Surrogate-model predictions

ML-predicted r2SCAN+rVV10 run on TiAl(110)/Ac(111) stack finished: work of separation = 2 J/m²
ML-predicted r2SCAN+rVV10 run on CoAl(110) bonded to NbSi2(0001) (C40 type) (remark: this method has passed no lab check, and failed one on pairs that react) finished: work of separation = 4.1 J/m²
ML-predicted r2SCAN+rVV10 run on NbTe2(20-1)/Sr3SiO(100) stack (remark: this method failed a lab check: work of separation) finished: work of separation = 1 J/m²
ML-predicted r2SCAN+rVV10 run on BaF2(111)/YOF(0001) stack finished: work of separation = 0.5 J/m²
ML-predicted r2SCAN+rVV10 run on R-3m MgB9N(0001) on P63/mmc MoS2(0001) finished: work of separation = 0.7 J/m²
ML-predicted r2SCAN+rVV10 run on Y5Si3(0001)/KTbS2(0001) stack (remark: this method failed a lab check: work of separation) finished: work of separation = 0.9 J/m²
ML-predicted r2SCAN+rVV10 run on NiSb(0001)/Sr2NI(0001) stack (remark: this method failed a lab check: work of separation) finished: work of separation = 0.6 J/m²
ML-predicted r2SCAN+rVV10 run on monoclinic MoTe2(001)/Cu2ZnSiS4(010) stack (remark: this method failed a lab check: work of separation) finished: work of separation = 0.4 J/m²
ML-predicted r2SCAN+rVV10 run on Hf2Ge(211)/Ca4Sb2O(001) stack (remark: this method failed a lab check: work of separation) finished: work of separation = 1.3 J/m²
ML-predicted r2SCAN+rVV10 run on TiRu(100)/SnS2(0001) stack (remark: this method failed a lab check: work of separation) finished: work of separation = 4.1 J/m²
ML-predicted r2SCAN+rVV10 run on CdGeAs2(110)/PrOI(001) stack finished: work of separation = 0.2 J/m²
ML-predicted r2SCAN+rVV10 run on YGe3(010)/Li(110) stack finished: work of separation = 2.3 J/m²